These calculated values have been blurred a little, so none is exact.

In the case of the complex formed by a B-for-Mg substitution and a B-for-Mg substitution (B_Mg–B_Mg) in magnesium oxide, the binding energy Eb for B_Mg[−] + B_Mg[0] ⇌ (B_Mg–B_Mg)[−] (positive if bound) from approximate r²SCAN is 4.6 eV.
Turning to the complex formed by a P-for-N substitution and a Cd-for-Ga substitution (P_N–Cd_Ga) in gallium nitride (remark: Cd_Ga–P_N can rearrange into a lower defect), the approximate r²SCAN binding energy Eb for Cd_Ga[0] + P_N[0] ⇌ (Cd_Ga–P_N)[0] (positive if bound) amounts to about 0.46 eV.
What does approximate PBE0 give for the binding energy Eb for Cl_O[0] + F_O[+] ⇌ (Cl_O–F_O)[+] (positive if bound) of the complex formed by a F-for-O substitution and a Cl-for-O substitution (F_O–Cl_O) in monoclinic zirconia (P21/c)? about 0.32 eV.
The binding energy Eb for Ca_Ga[0] + V_N[+] ⇌ (Ca_Ga–V_N)[+] (positive if bound) that approximate HSE06 assigns to the complex formed by a N vacancy and a Ca-for-Ga substitution (V_N–Ca_Ga) in gallium nitride is 1.5 eV.
The table lists the approximate HSE06 binding energy Eb for Li_Zn[−] + W_In[2+] ⇌ (Li_Zn–W_In)[+] (positive if bound) for the complex formed by a W-for-In substitution and a Li-for-Zn substitution (W_In–Li_Zn) in monoclinic IGZO (P2/m, an ordered alloy) as 0.66 eV.
The approximate HSE06 value of the binding energy Eb for N_O[−] + Si_Y[+] ⇌ (N_O–Si_Y)[0] (positive if bound) for N on O's site next to Si on Y's site in cubic Y2O3 (Ia-3) is 0.85 eV.
Next is the complex formed by an In vacancy and a Si-for-In substitution (V_In–Si_In) in c-indium oxide (remark: the host may rearrange around Si_In–v_In(+2); the host may rearrange around v_In(+1)), where approximate HSE06 puts the binding energy Eb for Si_In[+] + V_In[+] ⇌ (Si_In–V_In)[2+] (positive if bound) at 1.4 eV.
For a system consisting of the complex formed by a Ga vacancy and a Ge-for-Ga substitution (V_Ga–Ge_Ga) in monoclinic gallium oxide (remark: v_Ga can rearrange into a lower defect), the approximate r²SCAN binding energy Eb for Ge_Ga[+] + V_Ga[3−] ⇌ (Ge_Ga–V_Ga)[2−] (positive if bound) is about 2.1 eV.
Note on the complex formed by a H interstitial defect and a N-for-O substitution (H_i–N_O) in C-type yttrium oxide: binding energy Eb for N_O[−] + H_i[+] ⇌ (N_O–H_i)[0] (positive if bound) with approximate r²SCAN is 1.63 eV.
Q: What is the approximate HSE06 binding energy Eb for As_Ga[+] + As_Ga[2+] ⇌ (As_Ga–As_Ga)[3+] (positive if bound) for the complex formed by an As-on-Ga antisite defect and an As-on-Ga antisite defect (As_Ga–As_Ga) in gallium arsenide? A: -0.63 eV.
Our approximate HSE06 estimate of the binding energy Eb for p-type limit, EF = Ev (positive if bound) for the complex formed by a F interstitial defect and a substitutional C atom (F_i–C_Ge) in germanium is 0.75 eV.
Approximate HSE06 puts the binding energy Eb for p-type limit, EF = Ev (positive if bound) for a vacancy of Ge next to interstitial F in diamond-cubic Ge (Fd-3m) at about 1.24 eV.
When the complex formed by a N-for-O substitution and an Al-for-Zr substitution (N_O–Al_Zr) in monoclinic ordered Hf0.5Zr0.5O2 (Pc, an ordered alloy) is treated with approximate PBE0, the binding energy Eb for Al_Zr[−] + N_O[2+] ⇌ (Al_Zr–N_O)[+] (positive if bound) is about 1.34 eV.
The approximate PBE0 data give the binding energy Eb for F_O[+] + Ga_Sn[−] ⇌ (F_O–Ga_Sn)[0] (positive if bound) for the complex formed by a Ga-for-Sn substitution and a F-for-O substitution (Ga_Sn–F_O) in cassiterite (tin dioxide) as 0.75 eV.
Q: What is the approximate HSE06 binding energy Eb for Fermi level at the host's own trapped hole's level (positive if bound) for the complex formed by a Mg-for-Ti substitution and a F-for-O substitution (Mg_Ti–F_O) in anatase (titanium dioxide) (remark: the host may rearrange around F_O–Mg_Ti(+1); the host may rearrange around Mg_Ti(+2))? A: about -0.4 eV.
Question: For Sr on Hf's site next to Ta on Hf's site in HfZrO4 (Pc, an ordered alloy) (remark: the host may rearrange around Sr_Hf–Ta_Hf(+2); the host may rearrange around Sr_Hf(+1)), what is the binding energy Eb for Sr_Hf[+] + Ta_Hf[+] ⇌ (Sr_Hf–Ta_Hf)[2+] (positive if bound) in approximate PBE0? Answer: about 0.2 eV.
Here the binding energy Eb for Si_Zr[0] + Ti_Zr[0] ⇌ (Si_Zr–Ti_Zr)[0] (positive if bound) for the complex formed by a Ti-for-Zr substitution and a Si-for-Zr substitution (Ti_Zr–Si_Zr) in baddeleyite (zirconia) is given by approximate PBE0 as 0.3 eV.
